Estimates, from a fitted model

Each compound, then its ML-estimated band gap [eV]
Yb0.92Tm0.08VO4 is 3.8
Si0.75Pd0.25C is 1.6
K0.7Rb0.3Dy2Ag3Te5 (Cmcm) is 1.2
Si0.04Mo0.96O2 is 1.2
RbCuZrSe2.95S0.05 is 0.9
H5ScO4 is 6.4
Ba0.3Sr0.7TiO3 is 3.3
CeN2H2O6 (P-3m1) is 3.4
K1.25Bi7.25Pb3.25Mn0.25Se15 is 0.50
Sc0.04Zr0.96CoSb (F-43m) is 0.9
SrSnGeO5 (C2/c) is 4.2
Mg3Bi0.45Sb1.55 is 0.39
Br0.4I1.6O4 is 3.1
Ag2ZnSnTe4 is 0.78
Sr2Ti0.96Zr0.04MnO6 is 2.1
YCoTeSe is 0.30
Ba3Rb2(ZrS4)2 is 2.5
Li2EuSnS4 is 2.2
AgHgPSe4 is 1.7
Tb2Zr0.8Ti1.2O7 (Fd-3m) is 3.6
Fe2As2O7 is 2.6
Ba6Al4B14S33 is 3.4
La3YCd4O10 is 3.5
K4Hf2.5P0.5Se14 is 1.9